# Learned estimates of DFT results (not first-principles results)

When Sr0.35Al0.33Si0.2Sc0.12O1.425 glass is calculated with ML-r2SCAN (remark: a learned potential made the glass), the ΔEf is -3.24 eV atom⁻¹.

We ran ML-r2SCAN+rVV10 on the (001) monoclinic Br2 Nb1 Se2 surface (space group C2/m) and found that its γ_surf is 0.16 J m⁻².